Machine-learning estimates for real and hypothetical materials (not first-principles results).

1. Ba2Si2As3P [C2], Al on Si's site: ML-r2SCAN with HSE06 band edges (remark: further charges may be stable) transition level above valence band (0/-1) 0.06 eV
2. Ba6SrZr(BO3)6 [R-3], Rh on Zr's site: ML-HSE06 (remark: further charges may be stable) transition level above valence band (0/-1) 1.05 eV
3. BaMgP3O2N5 [P2_1/c], Ba-site K (K_{Ba}): ML-DD-RSH-CAM (remark: further charges may be stable) transition level above valence band (0/-1) 1.22 eV
4. strontium molybdate(VI) [I4_1/a], Sr-on-Mo antisite defect (Sr_{Mo}): ML-HSE06 (remark: further charges may be stable) transition level above valence band (0/-1) 2.42 eV
5. SrCa2GeS4 [P31], Li on Sr's site: ML-r2SCAN+rVV10 with HSE06 band edges (remark: further charges may be stable) transition level above valence band (0/-1) 0.38 eV
6. Ba2LuBiO6 [R-3], Bi-site Pb (Pb_{Bi}): ML-r2SCAN with HSE06 band edges (remark: further charges may be stable) transition level above valence band (0/-1) 0.90 eV
7. La6CuW2O13Cl5 [P-1], O-site N (N_{O}): ML-HSE06 (remark: further charges may be stable) transition level above valence band (0/-1) 0.69 eV
8. Ag2CdZn3Ga2S8 [P1], S-site N (N_{S}): ML-r2SCAN with HSE06 band edges (remark: further charges may be stable) transition level above valence band (0/-1) 0.54 eV